Estimates for ideal, clean interfaces

crystal  functional  remark  ideal work of separation [J m-2]
F-43m ZnS(111)A on Fm-3m PbSe(111)  ML-predicted r2SCAN+rVV10  -  0.4
Pnma LaRhO3(110) on Pmc21 AlGaN2(100) [wurtzite (11-20)]  ML-predicted r2SCAN+rVV10  -  2.1
IrO2 (101)/Ca4As2O (001) interface  ML-predicted r2SCAN+rVV10  this method failed a lab check: work of separation  1.7
V3B2 (201)/TiH2 (101) interface  ML-predicted r2SCAN+rVV10  -  3.5
Sn (100)/hexagonal CuAlO2 (11-20) interface  ML-predicted r2SCAN+rVV10  this method failed a lab check: work of separation  0.6
NbSi2 (0001)/V2MoO8 (010) interface  ML-predicted r2SCAN+rVV10  this method failed a lab check: work of separation  2.2
Zr3AlN (021)/Gd2BiO2 (103) interface  ML-predicted r2SCAN+rVV10  -  2.3
CaPtF6 (01-12)/MgCN2 (01-12) interface  ML-predicted r2SCAN+rVV10  -  0.6
Pt (110)/Nb2Se3 (10-1) interface  ML-predicted r2SCAN+rVV10  -  1.9
Pb (111)/KN3 (100) interface  ML-predicted r2SCAN+rVV10  this method failed a lab check: work of separation  0.3
Pm-3m NiAl(110) on I4/mmm Pt2Si(112)  ML-predicted r2SCAN+rVV10  -  3.5
HfSiS (001)/PtCoO2 (0001) interface  ML-predicted r2SCAN+rVV10  -  3.3
Im-3m W(110) on P4/mbm KAlF4(001)  ML-predicted r2SCAN+rVV10  this method failed a lab check: work of separation  0.2
Mo2C (010)/Ir2Si (100) interface  ML-predicted r2SCAN+rVV10  -  5.2
Au (001)/MoB (110)  ML-predicted r2SCAN+rVV10  this method has passed no lab check, and failed one on pairs that react  2.6
Pnma PdSi(011) on P4/mmm MnPd(001)  ML-predicted r2SCAN+rVV10  -  3.3
In2S3 (001)/Cu2ZnSnS4 (100) interface  ML-predicted r2SCAN+rVV10  -  0.3
NbRh3 (111)/Rb2O (110) interface  ML-predicted r2SCAN+rVV10  this method failed a lab check: work of separation  1.5
CoSn2 (101)/TmAu (110) interface  ML-predicted r2SCAN+rVV10  -  2.1
SiC (100) [F-43m]/TiPtGe (110) interface  ML-predicted r2SCAN+rVV10  -  4.4
V3Ge (111)/K3As (10-10) interface  ML-predicted r2SCAN+rVV10  this method failed a lab check: work of separation  1
Sn (110)/Na2PtO2 (010) interface  ML-predicted r2SCAN+rVV10  this method failed a lab check: work of separation  0.9
GaGeTe (0001)/SiO2 (001) [I-42d] interface  ML-predicted r2SCAN+rVV10  -  0.3
Pm-3m BaNbO3(110) on P63/mmc InSe(0001)  ML-predicted r2SCAN+rVV10  this method failed a lab check: work of separation  0.4